Calculated results with some random noise added

[approximate HSE06] anatase (TiO2), magnesium–nitrogen defect pair (MgTi–NO) (remark: Mg_Ti–N_O(+5) has rearranged away from the named sites; Mg_Ti–N_O(+5) may not be converged): E(2+/5+) - E_VBM = 1.94 eV
[approximate HSE06] 4H-SiC (P63mc), Sc on Si's site next to Si on C's site: E(+/3+) - E_VBM = 0.91 eV
[approximate HSE06] α-quartz SiO2 (P3221), aluminum–nitrogen defect pair (AlSi–NO): E(-/0) - E_VBM = 3.03 eV
[approximate HSE06] GaN, carbon–gallium defect pair (C_N–Ga_i): E(0/2+) - E_VBM = 3.03 eV
[approximate HSE06] Si, platinum–sodium defect pair (Pt_Si–Na_i): E(+/2+) - E_VBM = 0.15 eV
[approximate HSE06] rhombohedral LaAlO3 (R-3c), F on O's site next to interstitial H: E(0/2+) - E_VBM = 4.25 eV
[approximate HSE06] monoclinic HfO2 (P21/c), Sn on Hf's site next to interstitial N: E(0/+) - E_VBM = 2.76 eV
[approximate HSE06] monoclinic Ga2O3, beryllium–germanium defect pair (BeGa–GeGa): E(0/+) - E_VBM = 0.64 eV